Surrogate-model predictions

formula; functional; remark; result
Ce(001)/TiC(110) stack; estimated r2SCAN+rVV10; this method has passed no lab check, and failed one on pairs that react; reversible work per unit area to separate the interface into two free surfaces 4.2 J/m^2
TiW(110) [bcc (110)]/FeNi(101); estimated r2SCAN+rVV10; -; work per unit area to separate the interface into two free surfaces 4.8 J/m^2
Nb3Au(100)/YZn(110); estimated r2SCAN+rVV10; -; work per unit area to separate the interface into two free surfaces 3.3 J/m^2
IrGe4(0001)/Mo(110); estimated r2SCAN+rVV10; -; work per unit area to separate the interface into two free surfaces 3.8 J/m^2
BaHfN2(001)/NaInSe2(10-14); estimated r2SCAN+rVV10; -; work per unit area to separate the interface into two free surfaces 0.8 J/m^2
YH2(111)/RbNdS2(10-11); estimated r2SCAN+rVV10; this method failed a lab check: work of separation; work per unit area to separate the interface into two free surfaces 0.5 J/m^2
BaPd(010)/ScPdSb(110); estimated r2SCAN+rVV10; this method failed a lab check: work of separation; work per unit area to separate the interface into two free surfaces 1.3 J/m^2
Be(10-10)/TbMg(111); estimated r2SCAN+rVV10; -; work per unit area to separate the interface into two free surfaces 2.2 J/m^2
TaN(11-20) (P-62m)/SnS(100); estimated r2SCAN+rVV10; this method failed a lab check: work of separation; work per unit area to separate the interface into two free surfaces 0.6 J/m^2
ZnSnAs2(110)/Rb2PtCl6(100); estimated r2SCAN+rVV10; -; work per unit area to separate the interface into two free surfaces 0.2 J/m^2
AlF3(01-12)/NdBO3(101); estimated r2SCAN+rVV10; -; work per unit area to separate the interface into two free surfaces 1.1 J/m^2
Rh2P(111)/KAuO2(011); estimated r2SCAN+rVV10; this method failed a lab check: work of separation; work per unit area to separate the interface into two free surfaces 1 J/m^2
Fd-3m YRh2(111) on P-3m1 SrMg2As2(0001); estimated r2SCAN+rVV10; this method failed a lab check: work of separation; work per unit area to separate the interface into two free surfaces 2.1 J/m^2
Y(0001)/BaWO4(101) stack; estimated r2SCAN+rVV10; this method failed a lab check: a work of adhesion's change between two substrates; reversible work per unit area to separate the interface into two free surfaces 1 J/m^2
Fm-3m ZrB12(110) on F-43m CuI(110); estimated r2SCAN+rVV10; this method failed a lab check: work of separation; work per unit area to separate the interface into two free surfaces 1.4 J/m^2
Ti(0001)/Re-terminated ReB2(0001) stack; estimated r2SCAN+rVV10; this method has passed no lab check, and failed one on pairs that react; reversible work per unit area to separate the interface into two free surfaces 5.6 J/m^2